| Formula | Space group | System | Functional | Phonon thermal conductivity parallel to c [W/m-K] |
|---|---|---|---|---|
| Ca2Ga2GeO7 | I-4m2 | at 300 kelvin | ML-r²SCAN | 1.8 |